| Formula | Symmetry | Functional | sum of IR intensities [km/mol] |
|---|---|---|---|
| MnInCl3 | P-1 | ML-r2SCAN+U+rVV10 and HSE06 | 950 |
| BaCaMgAsP | Cmc21 | ML-r2SCAN+rVV10 and r2SCAN | 2164 |
| Mg2Sn3S8 | C2/m | ML-r2SCAN | 5938 |
| Be5Te4S | R3m | ML-r2SCAN+rVV10 and r2SCAN | 3847 |
| CsScTlCu7S6 | C2/c | ML-r2SCAN | 3099 |
| SrSeO4 | Pnma | ML-r2SCAN | 2531 |
| CaZr4Ni3S6O6 | Cmcm | ML-r2SCAN+U and HSE06 | 16860 |
| BeAl2VO6 | P21/c | ML-r2SCAN+U and HSE06 | 11465 |